Task: estimate the ML-HSE06 + SOC result for Si0.09375Ge0.90625/Al0.875Ga0.125As on Si(001) (remark: this method failed a lab check).
Answer: valence band step from Al0.875Ga0.125As to Si0.09375Ge0.90625 1.1 eV

Task: estimate the ML-r²SCAN+rVV10 with HSE06 band edges result for Fm-3m SrS(100) on P63/mmc CuAlO2(10-10).
Answer: valence band step from CuAlO2 to SrS 0.7 eV

Task: estimate the ML-r2SCAN result for NaScHgSe3 (space group C2/c, #15) (300 K).
Answer: phonon thermal conductivity of the isotopically pure crystal 0.7 W m-1 K-1

Q: What does ML-r2SCAN give for LiPt2Si2 (space group P4/mbm, #127)?
A: The electron-phonon resistivity at 300 K is 29 micro-ohm cm.